formula  symmetry  system  theory  remark  result
Na3Li3TcAtO9  C2/m  -  ML-r2SCAN  -  effective mass of holes 5 m_e
ScSbSe3  P2_1/m  Zr-for-Sc substitution  ML-r²SCAN+rVV10 with HSE06 band edges  further charges may be stable  E(+1/0) - E_VBM 0.9 eV
erbium nickel arsenide Er2NiAs2  P6_3/mmc  (20-21) slab  ML-r²SCAN+rVV10  -  workfunction 3.8 eV
NaSr3NbO6  I-43m  -  ML-r2SCAN  without LO-TO splitting  highest optical phonon frequency at Γ 690 cm-1
non-crystalline Al–Si–La–Hf–O–N (21.8 at.% Al, 6.9 at.% Si, 6.9 at.% La, 4.8 at.% Hf, 45.9 at.% O and 13.7 at.% N)  -  -  ML-r2SCAN  a learned potential made the glass  total dielectric constant (electronic + ionic) 13
non-crystalline Hf–Zn–Zr–O (17 at.% Hf, 10.7 at.% Zn, 9.2 at.% Zr and 63.1 at.% O)  -  -  ML-r²SCAN with HSE06's shift  a learned potential made the glass; this method failed a lab check  predicted optical gap E_opt from Tauc extrapolation 5.1 eV
ordered CuTe0.5S1.5  Imm2  Cu diffusion via vacancies, path: the easiest  ML-r²SCAN on a learned potential's paths  -  barrier height for migration 0.7 eV
non-crystalline GeSbSe (atomic ratio Ge:Sb:Se = 15:37:48)  -  -  ML-r²SCAN with HSE06's shift  a learned potential made the glass; this method failed a lab check  predicted optical gap E_opt from Tauc extrapolation 0.8 eV
Cd2OSe  P3m1  -  ML-r2SCAN  -  K0 72 GPa
ordered Ta0.5Nb2.5Ni2  P4/mmm  -  ML-r2SCAN  -  plasma energy ħω_p 5.0 eV
lanthanum orthoantimonate  P2_1/c  (1 0 0) slab  ML-RPBE  -  ΔE_CO* (RPBE) -0.2 eV
non-crystalline Si–Y–Al–O (19.5 at.% Si, 8.7 at.% Y, 7.9 at.% Al and 63.9 at.% O)  -  -  an ML model of a learned potential  -  specific mass 3.1 g/cm³
Cr2WPO6  P1  -  ML-r²SCAN+U  -  predicted band gap 1.1 eV
intermetallic BaAg2Al3  Im-3  (1 0 0) slab  an ML model of the study of adsorption in HSE06 (starting from r²SCAN+rVV10's structures)  -  O adsorption energy (HSE06) -2.0 eV
interface of CaSnO3 with CaHfxSn1−xO3 (x = 0.25) grown on SrTiO3(001)  -  -  an ML model of a dielectric-dependent hybrid + SOC  this method failed a lab check  CBO (CaHf0.25Sn0.75O3 − CaSnO3) 0.8 eV
yttrium copper phosphide Y2Cu4P5  I4/mmm  (1 1 2) slab  ML-r2SCAN  -  workfunction 4.3 eV
AgGa2O3(OH)  Pmn2_1  Si-for-Ga substitution  an ML model of the study of a defect (r²SCAN+rVV10, against HSE06's band edges)  further charges may be stable  defect formation energy at mid-gap under the most favorable growth conditions 1.4 eV
intermetallic Ti12In2Ga3Bi  Cmc2_1  -  ML-r2SCAN  -  plasma energy ħω_p 1.5 eV
C10H12Mg2N2O10  P2_1/c  -  ML-HSE06  -  predicted band gap 5.0 eV
interface of La0.5Bi0.5Ga0.75Sc0.25O3 with KTaxSb1−xO3 (x = 0.5) grown on Ba0.5Ca0.5Zr0.25Hf0.75O3(001)  -  -  an ML model of a dielectric-dependent hybrid + SOC  this method failed a lab check  VBO (La0.5Bi0.5Ga0.75Sc0.25O3 − KTa0.5Sb0.5O3) 0.8 eV
ScMoGaAl3  C2  (10-1) surface  ML-r2SCAN  -  surface energy σ 1.7 J/m^2
aluminum zinc phosphide AlZnP4  C2/c  -  ML-r2SCAN  -  predicted band gap 0.4 eV
Ra2U2O7  Cmcm  at 300 K  ML-r²SCAN+U  -  κL (isotopically pure) 2.4 W/m-K
La5ZnFe5CoRu2  P4mm  (1 1 0) slab  ML-RPBE  -  surface energy σ 0.9 J/m^2
film of SrNb2O6 (101) on Bi2MoO6 (110)  -  -  ML-r²SCAN+rVV10 with HSE06 band edges  -  VBO (SrNb2O6 − Bi2MoO6) -0.7 eV
ZnWO4 (010) (wolframite structure) with a Pt (111) overlayer  -  -  ML-r²SCAN+rVV10  this method failed a lab check  reversible work per unit area to separate the interface into two free surfaces 0.9 J/m^2
non-crystalline GaGeSe (atomic ratio Ga:Ge:Se = 24:7:69)  -  -  ML-r²SCAN+D3  a learned potential made the glass  predicted Eg excluding tail states 1.5 eV
P63mc BeO(10-10) on Cm ScAl3N4(010) [wurtzite (11-20)], fit 2  -  -  ML-r²SCAN+rVV10 with HSE06 band edges  -  VBO (BeO − ScAl3N4) -2.0 eV
intermetallic ZrV6Mn4  R-3m  -  ML-r2SCAN  -  predicted band gap 0.0 eV
Ge2MoS6  Pbcn  (110) surface  ML-r²SCAN+U  -  ionization potential (IP) 5.9 eV
Sr6Sc8SeO20  Fddd  -  ML-r2SCAN  -  ε(0) 31
LaZn5 contact to AlGaAs2 (110)  -  -  ML-r²SCAN with HSE06 band edges  this method failed a lab check  n-type SBH 0.8 eV